These calculated values have been blurred a little, so none is exact

## polar orthorhombic HfO2, Ti occupying one Hf site and one Zr atom in place of a host Hf atom side by side
approximate HSE06 results
fixed-charge binding energy for Ti_Hf(-1) + Zr_Hf(0) → Ti_Hf–Zr_Hf(-1): -0.02 eV

## α-Al2O3 [R-3c], Be at an Al site
approximate HSE06 results
transition level for +1/0 relative to the VBM: 1.35 eV

## 3C-SiC, Br in interstitial configuration in the +1 charge state
approximate HSE06 results
remark: r2SCAN's barrier changed by -0.31 eV from the smaller supercell to the larger, so it may not be converged in the cell's size; In r2SCAN a form with the displaced host atom further from the guest, or the host further rearranged, lies up to 0.4 eV below the lowest compact form
migration energy (in all three dimensions): 1.54 eV

## InGaZnO4 [P2/m], Sn on In's site next to a vacancy of In, an ordered alloy
approximate HSE06 results
remark: Sn_In–v_In(+2) can rearrange into a lower defect; the host may rearrange around Sn_In–v_In(+2); a lower state of Sn_In–v_In(+2) may be missing; the host may rearrange around v_In(0)
pair binding energy at total charge +2: 0.5 eV

## monoclinic ZrO2 [P21/c], La occupying one Zr site and one Cl atom in place of a host O atom on neighbouring sites
approximate HSE06 results
binding energy (positive if they attract) (Cl_O(0) + La_Zr(-1) → Cl_O–La_Zr(-1)): 0.1 eV

## bixbyite In2O3 [Ia-3], Sn occupying one In site paired with an extra H atom between lattice sites at nearest-neighbour distance
approximate HSE06 results
equilibrium binding energy at the host's own trapped hole's level: -0.47 eV

## zinc-blende GaSb [F-43m], V_Ga-H_i pair
approximate HSE06 results
remark: the host may rearrange around H_i(-1)
equilibrium binding energy at the conduction band's bottom: 0.92 eV

## wurtzite GaN [P63mc], Cd occupying one Ga site in the first coordination shell of the Fe_Ga substitutional defect
approximate HSE06 results
equilibrium binding energy at mid-gap: 0.1 eV

## Si3N4, interstitial Ag atom in the +1 charge state, β-phase
approximate HSE06 results
energy barrier for diffusion (excluding formation) (along [0 0 1]): 0.22 eV

## wurtzite ZnO, substitutional Si on the Zn sublattice next to a Si_Zn substitution
approximate HSE06 results
remark: Si_Zn–Si_Zn(+4) may not be converged
equilibrium binding energy at the conduction band's bottom: -2.16 eV

## Si2N2O [Cmc21], vacant Si site with the H_i defect as its nearest neighbour
approximate HSE06 results
remark: v_Si(-3) may not be converged; v_Si can rearrange into a lower defect
binding energy of the pair in charge state -2: 3.85 eV

## HfZrO4, La_i(+3), ordered ferroelectric
approximate r2SCAN results
remark: r2SCAN's barrier changed by -0.43 eV from the smaller supercell to the larger, so it may not be converged in the cell's size; In r2SCAN a form with the displaced host atom further from the guest, or the host further rearranged, lies up to 0.4 eV below the lowest compact form; The r2SCAN search in 96 sites also met a path whose top is at only about 2.9 eV; The lowest form's or the saddle's largest moves, in the smaller cell and then in HSE06, add up to over 0.8 Å, so HSE06's value is less sure
kinetic barrier to long-range diffusion (along [0 0 1]): 3.17 eV

## α-quartz SiO2, single C atom replacing Si with a single C atom replacing O as its nearest neighbour
approximate HSE06 results
(+2/+1) level measured from the valence band maximum: 1.68 eV

## hafnon, HfSiO4, 1NN complex of P occupying one Si site with Y substituting for Hf
approximate HSE06 results
neutral binding energy: 7.4 eV

## wurtzite AlN, nearest-neighbour pair of Ti occupying one Al site and the Li-on-Al substitution
approximate HSE06 results
thermodynamic -1/-2 level above the valence band: 4.87 eV

## tetragonal SrTiO3, substitutional Nb on the Ti site directly beside a single Ti vacancy
approximate HSE06 results
remark: sensitive to the host's soft mode; the perfect host can distort, which the reference lacks; Nb_Ti–v_Ti can rearrange into a lower defect; v_Ti can rearrange into a lower defect
pair binding energy for a Fermi level at the conduction band's bottom: 0.1 eV

## h-BN [P63/mmc], B on N's site next to C on N's site
approximate HSE06 results
remark: B_N–C_N(-3) may not be converged
energy gain upon B_N(-2) + C_N(-1) → B_N–C_N(-3): -1.42 eV

## 2H-MoS2 [P63/mmc], C on S's site next to Cl on S's site
approximate HSE06 results
pair binding energy (C_S(-1) + Cl_S(0) → C_S–Cl_S(-1)): 0.97 eV

## silicon, substitutional Zn on the Si sublattice next to Zn in place of one Si atom
approximate HSE06 results
binding energy (positive if they attract) (Zn_Si(-1) + Zn_Si(-1) → Zn_Si–Zn_Si(-2)): 1.62 eV

## SnO2 [P42/mnm], vanadium migration by the interstitial mechanism, rutile, charge +3, unpaired electrons: 2
approximate HSE06 results
[0 0 1] migration barrier: 0.71 eV